Estimates from a network trained on simulations for possibly hypothetical materials.

With ML-r2SCAN with hybrid band edges, we obtain for amorphous Ti₀.₉B₀.₁O₀.₇₈N₀.₇₈/4H-SiC (remark: a learned potential made the glass; this method failed a lab check) an electron barrier of -0.8 eV.
With ML-HSE06 + SOC, we obtain for In0.375Ga0.625As/Si on Si0.375Ge0.625(001) (remark: this method failed a lab check) an electron barrier from the first layer into the second of -0.3 eV.
Calculations on the (110) Zn₄GaNi₁₂Ru₂Au₃ surface [P4/mmm, no. 123] with ML-r2SCAN+rVV10 yield a work function of 4.9 eV.
With ML-HSE06 + SOC, we obtain for In0.1875Al0.625Ga0.1875As0.5P0.5/Zn0.5625Mg0.4375S0.125Se0.875 on InP(001) (remark: this method failed a lab check) an electron barrier from the first layer into the second of 0.1 eV.
With ML-r²SCAN, we obtain for the (001) surface of AlIrSe3 [Pnma] an ionization potential of 5.5 eV.
Calculations on SnCoGe₂O₆ [C2/c, no. 15] with ML-r2SCAN+U and HSE06 yield a static dielectric constant of 11.
Calculations on a single lanthanum impurity atom in body-centered cubic molybdenum with ML-r²SCAN yield a heat of solution from its element of 3.4 eV.
With ML-r2SCAN+rVV10, we obtain for a film of Zn(0001) on Y₂Si₂O₇(110) (remark: this method failed a lab check) a work of separation of 0.6 J/m².
With ML-r²SCAN, we obtain for SrPd3Sn [Imma] a predicted band gap of 0.0 eV.
With ML-r2SCAN and r2SCAN+rVV10, we obtain for Ga₂SiF₆ [Amm2, no. 38] an electronic permittivity of 2.7.
With ML-HSE06 + SOC, we obtain for the interface of In₀.₁₂₅Ga₀.₈₇₅As₀.₁₂₅Sb₀.₈₇₅ with AlGaSb (Al fraction 0.875) on In₀.₃₇₅Ga₀.₆₂₅Sb(001) (remark: this method failed a lab check) a hole barrier from the first layer into the second of 0.4 eV.
With an ML model of a learned potential, we obtain for amorphous SiO₂-MgO-Ta₂O₅-TiO₂ (molar ratio 55.6:23.5:7:13.9) a density of 3.3 g/cm³.
Calculations on ZnSi64 [P-43m] with ML-r²SCAN yield a predicted band gap of 0.4 eV.
Calculations on IrV₂O₅ [C2/c, no. 15] with ML-r2SCAN+U yield a predicted band gap of 0.1 eV.
Calculations on K0.5Ag0.5TaO3/Ca0.5Pb0.5SnO3 on CaTiO3(001) with an ML model of a dielectric-dependent hybrid + SOC (remark: this method failed a lab check) yield an electron barrier from the first layer into the second of 0.8 eV.
With ML-r²SCAN, we obtain for a Ca₃Au contact on InGaP₂(110) an interface energy of -1.4 J/m².
With an ML model of a dielectric-dependent hybrid + SOC, we obtain for the interface of NaNbO₃ with Ba₀.₅Sr₀.₅TiO₃ on SrTiO₃(001) (remark: this method failed a lab check) an electron barrier from the first layer into the second of 0.3 eV.
Calculations on a dilute Sn solute in In [I4/mmm] with ML-r²SCAN yield a heat of solution from its element of 0.4 eV.
With ML-r²SCAN, we obtain for Au and Ge on each other's sites in AuGe [Cmcm] (charge: 0) an energy to exchange two nearby atoms of 0.6 eV.
Calculations on RbHoO₂(0001) [R3̄m] on top of Ta₃N₅(001) [Cmcm] with ML-r2SCAN+rVV10 with HSE06 band edges (remark: 4f levels left out) yield a valence offset (film less substrate) of 1.5 eV.
Calculations on Al0.5Ga0.5As0.125Sb0.875/Al0.875Ga0.125Sb on In0.1875Ga0.8125Sb(001) with ML-HSE06 + SOC (remark: this method failed a lab check) yield a hole barrier from the first layer into the second of 0.2 eV.
With ML-r2SCAN+rVV10 with HSE06 band edges, we obtain for a film of Ta(110) on Ti-terminated PbTiO₃(100) an electron barrier of 0.3 eV.
With ML-r²SCAN, we obtain for the (001) Li₄CdAsP surface [P2₁/m, no. 11] a surface energy of 0.5 J/m2.
Calculations on Hf₂MgZrNb₂ [Pmma, no. 51] with ML-r²SCAN yield a plasma frequency of 3.3 eV.
With ML-r2SCAN with HSE06's shift, we obtain for amorphous In50Al40Mg10 oxide (remark: a learned potential made the glass; this method failed a lab check) a predicted Tauc gap of 3.0 eV.
Calculations on interstitial La in La₄Hf₃O₁₂ [P1̄, no. 2] with ML-HSE (remark: further charges may be stable) yield a transition level above valence band (+1/0) of 5.0 eV.
Calculations on S migration by the vacancy mechanism in C15H15O2RuS [P-1] (charge: 3, path: the easiest) with ML-HSE06 on a learned potential's paths yield a migration barrier of 1.5 eV.
With ML-r²SCAN, we obtain for Y₂Ni₄TiP₃ [P4̄m2, no. 115] a plasma frequency of 2.4 eV.
Calculations on GaGeSe (2L) with ML-r2SCAN+rVV10 (remark: this method failed a lab check) yield a work of separation of 0.25 J/m².
Calculations on amorphous Ga₂O₃-SnO₂-ZnO (molar ratio 30.7:58.8:10.5) with ML-r²SCAN (remark: a learned potential made the glass) yield a static dielectric constant of 13.
With ML-r2SCAN+rVV10, we obtain for the (010) K₂PtSn₂ surface [P1̄, no. 2] a surface energy of 0.3 J/m2.
Calculations on the (001) Ce₄Er₁₁S₂₂ surface [C2/m, no. 12] with ML-r²SCAN yield a work function of 4.0 eV.